Machine-learning estimates for materials that may not exist (not first-principles results)

Calculations on the (01-1) surface of triclinic HgGeF5 (space group P-1, triclinic) with ML-r²SCAN+rVV10 yield an ionization potential of 8.78 eV.